Q: What does ML-DFT-r2SCAN give for RhCoFeGe (space group F222)?
A: The reflectivity (450 nm) is 53.1 %.